Machine-learning estimates, not calculations

1. P-6m2 LiPd(10-10) on P4/nmm ZrS(001): surrogate r2SCAN+rVV10 work of separation per unit area 1.7 J m⁻²
2. P4/mbm V3B2(201) on Fd-3m Ge(100): surrogate r2SCAN+rVV10 (remark: this method failed a lab check: work of separation) work of separation per unit area 2.9 J m⁻²
3. ZrIr3 (110)/Zr5Si3 (10-10) interface: surrogate r2SCAN+rVV10 work of separation per unit area 5.9 J m⁻²
4. Co2FeSi (111)/niobium arsenide (101) interface: surrogate r2SCAN+rVV10 work of separation per unit area 3.8 J m⁻²
5. Al(001) on B-ended ScB2(11−21) (aluminium diboride structure): surrogate r2SCAN+rVV10 (remark: this method has passed no lab check, and failed one on pairs that react) interface separation energy 2.9 J m⁻²
6. Sr2Ru3O10 (10-1)/Ca3Ti2O7 (100) interface: surrogate r2SCAN+rVV10 (remark: this method failed a lab check: work of separation) work of separation per unit area 1 J m⁻²
7. CuZn (110) bonded to C40-structured vanadium disilicide (11−21): surrogate r2SCAN+rVV10 (remark: this method has passed no lab check, and failed one on pairs that react) interface separation energy 2.3 J m⁻²
8. silver indium selenide (110)/lanthanum copper oxyselenide (100) interface: surrogate r2SCAN+rVV10 work of separation per unit area 0.6 J m⁻²
9. hafnium monosilicide (110)/indium phosphate (001) interface: surrogate r2SCAN+rVV10 (remark: this method failed a lab check: work of separation) work of separation per unit area 2.2 J m⁻²
10. Pm-3m YPd3(111) on Fm-3m Pt(111): surrogate r2SCAN+rVV10 work of separation per unit area 3.7 J m⁻²
11. Na2PtO2 (011)/rhombohedral alumina (0001) interface: surrogate r2SCAN+rVV10 work of separation per unit area 1.7 J m⁻²
12. Cu2SiS3 (010)/cubic carbon (110) interface: surrogate r2SCAN+rVV10 work of separation per unit area 1.6 J m⁻²
13. zinc aluminate (110)/LiAlSi (110) interface: surrogate r2SCAN+rVV10 work of separation per unit area 1.8 J m⁻²
14. copper zinc silicon sulfide (010)/Cu2HgSiS4 (010) interface: surrogate r2SCAN+rVV10 work of separation per unit area 0.7 J m⁻²
15. PZT 50/50 (110) [perovskite (100)]/rubidium oxide (111) interface: surrogate r2SCAN+rVV10 work of separation per unit area 1.1 J m⁻²
16. platinum monogermanide (101)/Sb2TeSe2 (0001) interface: surrogate r2SCAN+rVV10 (remark: this method failed a lab check: work of separation) work of separation per unit area 0.7 J m⁻²